Formula & Theory & Interface dipole (ID) [eV] \\
\hline
cubic ZnGa2O4 (110) deposited on cubic CaSe (100) & ML-r2SCAN+rVV10 & 1.0 \\
cubic GaAs (111)B deposited on cubic GaP (110) & ML-r2SCAN+rVV10 & -0.1 \\
P63/mmc Pt2B(0001) on P-3m1 CaO2H2(0001) & ML-r2SCAN+rVV10 & 1.7 \\
tetragonal TeO2 (101) deposited on trigonal BaMg2Sb2 (10-11) & ML-r2SCAN+rVV10 & 0.2 \\
tetragonal BaHI (001) deposited on cubic GeTe (100) & ML-r2SCAN+rVV10 & 0.1 \\
orthorhombic LaScO3 (100) deposited on defect chalcopyrite ZnIn2Te4 (001), lattice match 2 & ML-r2SCAN+rVV10 & -0.9 \\
tetragonal Pb2ZrTiO6 (110) [perovskite (100)] deposited on orthorhombic SrSnO3 (010) & ML-r2SCAN+rVV10 & 0.2 \\
half-Heusler LiAlSi (110) deposited on tetragonal AgAuF4 (101) & ML-r2SCAN+rVV10 & -2.1 \\
orthorhombic LaYO3 (100) deposited on orthorhombic SiS2 (110) & ML-r2SCAN+rVV10 & 0.3 \\
rhombohedral CaCN2 (01-12) deposited on C-type Dy2O3 (110) & ML-r2SCAN+rVV10 & 0.6 \\
cubic NaCl (100) deposited on tetragonal BaHI (001) & ML-r2SCAN+rVV10 & -0.5 \\
tetragonal MgF2 (100) deposited on cubic NaBr (110) & ML-r2SCAN+rVV10 & 0.8 \\
cubic SrO (100) deposited on cubic SrZrO3 (110) & ML-r2SCAN+rVV10 & -1.6 \\
R-3m KTbS2(10-14) on P42/mnm ZnSb2O6(101) & ML-r2SCAN+rVV10 & -1.5 \\
R-3m LiPb(10-11) on Pnma Sr2Si(010), fit 3 & ML-r2SCAN+rVV10 & 0.9 \\
rhombohedral Sb (0001) deposited on tetragonal SnO2 (110), lattice match 3 & ML-r2SCAN+rVV10 & -1.7 \\